formula; functional; remark; effective workfunction Φ_eff [eV]
crystalline IrW/amorphous Al2O3 stack, with 2 O/nm² at the interface; ML-r²SCAN; "a learned potential made the glass; this method failed a lab check"; 4.86
crystalline Tc3Ta/amorphous Al2O3 stack; ML-r²SCAN; "a learned potential made the glass; this method failed a lab check"; 4.37